## Sr5Pt2Ga5 in C2/m
ML-r²SCAN results
optical reflectivity R at 450 nm: 46.4 %

## melt-quenched amorphous C48H27Si25 (mass density 2.322 g cm⁻³)
ML-r2SCAN+rVV10 results
remark: a learned potential made the glass; the potential biases the coordination
CN_avg: 3.8

## Mg3AgZn2 in P4/mmm
ML-r²SCAN results
interband ε_2 at 3 eV: 4.80

## YBi(PO4)2 in I-4m2
ML-r²SCAN results
effective LO phonon energy ħω_LO: 59.2 meV

## ThCoAs2 in P4/nmm
ML-r²SCAN results
ε′(633 nm): 4.1

## Y2CoNi3Ge4 in P-4m2
ML-r²SCAN results
unscreened Drude plasma frequency ħω_p: 3.71 eV

## Y13Mg2 in P-1
ML-r²SCAN results
cohesive energy per atom: 3.75 eV per atom

## Al2SbP in I-42d
ML-r2SCAN and r2SCAN+rVV10 results
index of refraction: 2.99

## Ag2In2SiSe6 in Cc
ML-r2SCAN and r2SCAN+rVV10 results
electronic polarisability: 45.8 Å³ per formula unit

## Y3Ir7Cr2 in Pbca
ML-r²SCAN results
smallest eigenvalue of the unscreened plasma frequency tensor: 1.85 eV

## Ca2V12Al5 in P-3m1
ML-r²SCAN results
Debye characteristic temperature: 427 K

## Ba2CaSO6 in Fm-3m
ML-r²SCAN results
effective LO phonon energy ħω_LO: 61.3 meV

## Y2Cu4Zn3Ag in P-4m2
ML-r²SCAN results
reflectivity at the bottom of the spectral dip: 39.6 %

## BaCo2(P2O7)2 in P-1
ML-r2SCAN+U results
highest Γ-point LO phonon wavenumber: 1242 cm⁻¹

## GaAs0.5625P0.4375/Al0.9375Ga0.0625As interface, coherently strained to (001)-oriented InP
ML-HSE06 + SOC results
predicted bandgap of Al0.9375Ga0.0625As: 1.64 eV

## RhGeO4 in Cmmm
ML-r²SCAN results
optical reflectivity R at 633 nm: 18.3 %

## Nb6C5(110) (C2/m) on BN(110) (F-43m)
ML-r2SCAN+rVV10 results
shortest distance across the interface: 1.87 Å

## CaOsSi2 in P-3
ML-r²SCAN results
interband ε_2 at 3 eV: 11.7

## Sc8IrCu2 in C2/m
ML-r²SCAN results
σ_abs/V for a small spherical nanoparticle in water at λ = 700–1350 nm: 4.97 μm²/μm³

## TaBeAl in P6_3/mmc
ML-r²SCAN results
elastic modulus c11: 385 GPa

## Rb2InTiSe4 in P2/m
ML-r2SCAN+rVV10 shifted to the HSE06 gap results
absorption threshold for vertical transitions at α = 1 μm⁻¹: 1.58 eV

## Na4UO5 in I4/m
ML-r²SCAN results
crystal density: 5.30 g cm⁻³

## Zr4O5N2 in Amm2
ML-r²SCAN results
zero-point energy: 69.9 meV atom⁻¹

## C2/m NbTe2(20-1) on Fd-3m Ge(100)
ML-r2SCAN+rVV10 results
shortest distance across the interface: 2.69 Å